ZnCd7In16Si8As32 in P-3m1 | ML-DFT (r2SCAN) | formation energy -0.26 eV per atom
ZrMnEr2 in No. 225 | ML-DFT (r2SCAN) | formation energy 0.09 eV per atom
BiWGaMnSr2Ba2O12 in No. 77 | ML-DFT (r2SCAN) | formation energy -2.54 eV per atom
PdC2 in No. 164 | ML-r²SCAN+rVV10 | formation energy 0.26 eV per atom
K6Sr6InGa3Sb10 in C2/c | ML-HSE06+D3 | formation energy -0.79 eV per atom
chalcopyrite Ga2SbAs | ML-HSEsol | formation energy -0.32 eV per atom
IrAgCu2Mn4 in No. 15 | ML-DFT (r2SCAN) | formation energy -0.13 eV per atom
Ir3TaBaO9 in No. 2 | ML-DFT (r2SCAN) | formation energy -1.73 eV per atom
Al3La3Si in No. 44 | ML-DFT (r2SCAN) | formation energy -0.56 eV per atom
NiSm2BaO5 in No. 71 | ML-r²SCAN+U | formation energy -3.09 eV per atom
CdH2Se2O8 in No. 14 | ML-DFT (r2SCAN) | formation energy -0.87 eV per atom
V3TiC4 in No. 139 | ML-DFT (r2SCAN) | formation energy -0.64 eV per atom
ThRb2Cl6 in No. 14 | ML-r²SCAN+rVV10 | formation energy -2.52 eV per atom
CuFe5Y2Ge3 in No. 63 | ML-DFT (r2SCAN) | formation energy -0.32 eV per atom
Rh2SrS2 in No. 164 | ML-r²SCAN+rVV10 | formation energy -1.00 eV per atom
HfY2P3 in No. 139 | ML-DFT (r2SCAN) | formation energy -1.70 eV per atom